ML estimates for materials that may not exist:

cubic GaAs(110)/cubic BaSnO₃(100) heterojunction; ML-r2SCAN+rVV10 with HSE06 band edges; Ev(GaAs) - Ev(BaSnO₃) 2.4 eV